Compound  Symmetry  Method  Result
orthorhombic Y4Te6Mo8Se3S12  Cmce, orthorhombic  ML-r²SCAN+rVV10  hole mass 1.03 m_e
tetragonal PbSm2ZrO7  P-4m2, tetragonal  ML-r²SCAN  hole mass 2.01 m_e
trigonal RaLi2GaSbF10  P312, trigonal  ML-r²SCAN  hole mass 7.7 m_e
triclinic C8H15FN6O4Ru  P-1, triclinic  ML-r²SCAN+rVV10  hole mass 16.9 m_e
tetragonal CaCdW2O8  I-4, tetragonal  ML-r²SCAN, averaged at 300 K, over all directions  mean hole mass 3.06 mₑ
monoclinic CsCaAsO4  P2_1/m, monoclinic  ML-r²SCAN  hole mass 8.4 m_e
rhombohedral CsYOS  R3m, rhombohedral  ML-r²SCAN+rVV10  hole mass 1.49 m_e
K2Ca2US6  C2/m  ML-r²SCAN+rVV10  hole mass 2.60 m_e
LiBe6As7  R3m  ML-r²SCAN+rVV10, without spin-orbit coupling, averaged at 300 K, over all directions  mean hole mass 0.42 mₑ
monoclinic FeGeTe  P2_1/c, monoclinic  ML-r²SCAN  hole mass 2.53 m_e
monoclinic HfMn3Ge2F18  Cm, monoclinic  ML-r²SCAN+U  hole mass 23.1 m_e
tetragonal BaCaTi2N4  P4mm, tetragonal  ML-r²SCAN  hole mass 0.79 m_e
monoclinic CaYAgSe3  C2/m, monoclinic  ML-r²SCAN+rVV10  hole mass 0.52 m_e
rhombohedral Na12Ta3NbO16  R3, rhombohedral  ML-r²SCAN+rVV10  hole mass 16.5 m_e
hexagonal CaGa2O4  P6_3, hexagonal  ML-r²SCAN  hole mass 8.2 m_e
LaBiTeO6  P1  ML-r²SCAN  hole mass 3.12 m_e
orthorhombic Nb3O2Cl5  Pnnm, orthorhombic  ML-r²SCAN  hole mass 5.0 m_e
CsUPaO6  Imma  ML-r²SCAN  hole mass 2.46 m_e
rhombohedral GaBr3  R-3, rhombohedral  ML-r²SCAN+U+rVV10  hole mass 2.63 m_e
monoclinic Au2SeS  Cm, monoclinic  ML-r²SCAN+rVV10  hole mass 0.56 m_e
orthorhombic LaYSiS5  Pmc2_1, orthorhombic  ML-r²SCAN+rVV10  hole mass 1.17 m_e
ThZr3In6Fe2F44  P21  ML-r²SCAN  hole mass 20.2 m_e
ZrZnGe3As2N4  C2/c  ML-r²SCAN  hole mass 0.55 m_e
Cs2U2Ti2Bi2O15  P21/c  ML-r²SCAN+U  hole mass 4.3 m_e